Estimates, from a fitted model

# ML-estimated longitudinal acoustic velocity [km/s]; ML-estimated Debye temperature [K]; ML-estimated bulk modulus B [gigapascals]; ML-estimated thermal expansion coefficient α [10⁻⁶ K⁻¹]
CuPH5S5: 3.75 252 17.0 19.3
KGdZnSe3: 3.24 195 30.5 18.6
cubic CoS0.522SbSe0.348 [F-43m, #216]: 5.4 386 114 10.4
Na0.9Ca0.032Al0.968Mg0.1Si2O6 [C2/c]: 8.8 765 139 7.5
Ir2Co3Se3: 4.38 272 142 11.2
Mn3As5: 4.43 318 57 17.3
LiI0.1Cl0.9 [Fm-3m]: 4.64 353 31.1 47.6
K5Sb3: 2.94 168 16.1 34.2
CaNaSb: 4.18 267 33.2 21.6
cubic CuNi2 [Fd-3m, #227]: 5.5 423 170 13.7
As2Ba0.96Fe2K0.04: 4.33 289 67 14.3
Cu2.93Ba0.07SbSe4: 3.89 232 61 9.7
Lu0.8Ni0.2: 2.96 170 56 12.4
La4Cd3In3: 3.56 206 52 14.1
Zr1.12Sb0.9Ir0.49Rh0.49: 4.90 300 148 7.7
ZrNb2Si4Sb4 [I-42m]: 5.8 414 117 9.7
Zr4Ir5: 4.40 235 211 7.4
cubic Er1.12Rh0.9702Pd0.0098Sb0.9 [F-43m, #216]: 4.14 243 116 11.4
K8Zn16.05Cu1.95Sb28: 3.40 205 37.4 19.0